According to ML-r2SCAN, a crystalline W3TiN4 gate on a-ZrO2, interfacial oxygen 4.5 nm⁻² (remark: a learned potential made the glass) has an unrelaxed W_sep of 4.60 J/m2.

At the ML-r2SCAN+rVV10 with HSE06 band edges level, CuAu(101) on NaF(110) (rock salt structure) shows an electron injection barrier of 3.90 eV.

According to ML-HSEsol, triclinic Al1 As5 Cd2 Hg1 Se1 Si2 (P1) has a total (electronic + ionic) dielectric constant of 12.9.

According to ML-r2SCAN+rVV10, triclinic Cs3 Ge2 Si3 Te14 Zr2 (P1) has an effective mass of electrons of 1.19 m₀.